Estimates, from a fitted model

For each compound: ML-estimated refractive index; ML-estimated compression modulus [GPa]; ML-estimated temperature of fusion [K]
Pb0.552Cd0.273Ca0.07Sr0.105F2 = 1.69 63 1024
RbNi0.95Co0.05Cl3 = 1.72 22.6 946
BaPb(SiO3)3 = 1.73 109 1670
Yb4Tl3Ga3Se12 = 2.65 36.5 1240
SrB2Al4S10 = 2.23 43.8 1213
La2Mn2Cu2Pb2O11 = 2.74 123 1537
Pb4AsO6F = 2.17 49.8 1152
RbCoBr3 = 1.82 16.8 777